{"compound": "barium mercury tin oxide BaHgSnO4", "space_group": "Ama2", "method": "ML-r²SCAN and r²SCAN+rVV10", "electronic permittivity": 4.2}
{"compound": "Mg15V3Cu4Ni2Cl48", "space_group": "P1", "method": "ML-DFT-HSE06", "electronic permittivity": 3.1}